Approximate values from a learned model:

CuO6SeZn2 in Pmm2 by ML-r²SCAN and HSE06 → static relative permittivity 11
Ba2GaO15P4Pd2 in P-1 by ML-r²SCANh → static relative permittivity 8
Li3Sc(PS4)2 in P-3m1 by ML-r²SCAN → static relative permittivity 10
BFeO3 in R3c by ML-r²SCANh → static relative permittivity 14
Al3As7O18 in P-43n by ML-r²SCAN → static relative permittivity 6.4
SrTi2O5 in C2 by ML-HSE → static relative permittivity 42
LaNbO4 in C2/c by ML-r²SCANh → static relative permittivity 22
Ce9O22Si4Sn2 in C2/m by ML-r²SCANh → static relative permittivity 22
Li7NbO18Si6 in P2_1 by ML-r²SCAN → static relative permittivity 6.5
AgTbTe2 in P-42_1m by ML-r²SCANh → static relative permittivity 17
Bi3Fe5O12 in Ia-3d by ML-r²SCAN+U and HSE06 → static relative permittivity 49
BaCo2O8V2 in R-3 by ML-r²SCAN+U and HSE06 → static relative permittivity 12
NaTe2Y in R-3m by ML-r²SCAN and r²SCAN+rVV10 → static relative permittivity 13
ordered CaZr0.25Ti0.75GeO5 in P-1 by ML-PBE0 → static relative permittivity 27
YZnAsO in P4/nmm by ML-r²SCANh → static relative permittivity 22
Ag2GeMgS2Te4 in P-1 by ML-r²SCAN and r²SCAN+rVV10 → static relative permittivity 17